Approximate values: calculated results with some random noise added.

Estimated association energy (energy cost of separating the pair) for Fermi level at the valence band maximum for the gallium-magnesium pair (Ga(Al)–Mg(Al)) in θ-Al2O3 (approximate DFT-HSE06): about 0.21 eV.
We consider a Σ11(113) GB in Ir with interstitial H (site 2) and substitutional P (compressed site), for which the approximate r2SCAN (VASP, on a learned potential's structure, coarse mesh) GB segregation energy E_seg per defect is -0.81 eV.
In the approximate DFT-r2SCAN description of the arsenic-gallium pair (As(Si)–Ga(Si)) in c-Si, the E(d = 5.45 Å) − E(nearest pair) for q = 0 (lowest found) is about 0.54 eV.
For the magnesium-nitrogen pair (Mg(Sc)–N(O)) in bixbyite Sc2O3, the approximate PBE0 (-1/0) level relative to the valence band maximum is about 2.37 eV.
Note that the approximate DFT-r2SCAN energy of segregation from the silicon interior to the interface for B_Ge or B_Si at the Si0.75Ge0.25/Si(110) interface (0.6 × 10¹⁴ atoms per square centimeter) (remark: the alloy is an ordered stand-in) is -0.11 eV.
The value we adopt for the approximate DFT-r2SCAN migration energy (E_m) parallel to [0 0 1] of interstitial vanadium diffusion in rutile GeO2 (P4_2/mnm, no. 136, q=+3, unpaired electrons: 2) is about 0.68 eV.
Approximate DFT-HSE06 puts the (-1/0) level relative to the valence band maximum for Al on Hf's site next to a vacancy of O in HfZrO4 (Pc, an ordered alloy) at about 4.95 eV.
Note on the fluorine-germanium pair (F(C)–Ge(Si)) in 4H-SiC: (+1/+3) level's depth below the conduction band minimum with approximate DFT-HSE06 is about 2.06 eV.
Within approximate DFT-r2SCAN, the solute–vacancy binding energy E_b (E_b > 0 for attraction) for diffusion of the Ga(Nb)-V(Nb) complex in bcc Nb (Im-3m, no. 229) comes to about 0.5 eV.
The (-2/0) level relative to the valence band maximum that approximate DFT-r2SCAN assigns to Be on Ga's site next to O on As's site in zinc-blende GaAs (F-43m) (remark: the host may rearrange around Be_Ga–O_As(-2)) is 0.83 eV.
The approximate r2SCAN+rVV10 with HSE06 band edges number for the valence band offset (SnS2 relative to antimonene) of an antimonene/SnS2 heterobilayer (remark: unreliable, as it has next to no gap; this method failed a lab check: barrier for holes) is -2.12 eV.
